# Learned estimates of DFT results for materials that may not exist (not calculations)

- Ba3CaSi2 (Ibam), K on Ba's site: ML-r2SCAN with HSE06 band edges (remark: further charges may be stable) transition level ε(0/-1) measured from the VBM 0.00 eV
- Ba2Tl2RhF12 (P-1): ML-DFT-r2SCAN elastic shear modulus 19.2 GPa